Learned estimates of DFT results for known or invented materials (not first-principles results)

We ran ML-r²SCAN on CrTiO5 (Pnma) and found that its heat of formation is -2.37 eV/atom.